# A fitted model's guesses

With ML-r²SCAN+rVV10 with HSE06 band edges, we obtain for Sb on Ge's site in Ag2GeTe2S in Cmc21 (remark: further charges may be stable) a transition level above valence band (0/-1) of 0.4 eV.
With ML-r²SCAN with HSE06 band edges, we obtain for tellurium on the phosphorus site (TeP) in tetragonal MgBeSn2P4 in I-4, no. 82 (remark: further charges may be stable) a transition level above valence band (0/-1) of 1.6 eV.
Calculations on a native nitrogen interstitial (N_i) in rhombohedral NdMoN3 in R3c, no. 161 with ML-r²SCAN with HSE06 band edges (remark: further charges may be stable; 4f levels left out) yield a transition level above valence band (0/-1) of 1.5 eV.
Calculations on copper on the tin site (CuSn) in tetragonal CuBiSnSe4 in I-4, no. 82 with ML-HSE06 hybrid DFT (remark: further charges may be stable) yield a transition level above valence band (0/-1) of 0.2 eV.
Calculations on copper on the calcium site (CuCa) in trigonal Ca3SeS2 in P-3m1, no. 164 with ML-r²SCAN with HSE06 band edges (remark: further charges may be stable) yield a transition level above valence band (0/-1) of 1.2 eV.
With ML-HSE06 hybrid DFT, we obtain for carbon on the boron site (CB) in monoclinic Ba2Ca(BO3)2 in C2/m, no. 12 (remark: further charges may be stable) a transition level above valence band (0/-1) of 4.2 eV.
Calculations on nitrogen on the oxygen site (NO) in monoclinic PdSe2O5 in C2/c, no. 15 with ML-DD-RSH-CAM (remark: further charges may be stable) yield a transition level above valence band (0/-1) of 2.7 eV.
With ML-r²SCAN+rVV10 with HSE06 band edges, we obtain for nitrogen on the phosphorus site (NP) in monoclinic BaP3 in C2/m, no. 12 (remark: further charges may be stable) a transition level above valence band (0/-1) of 1.3 eV.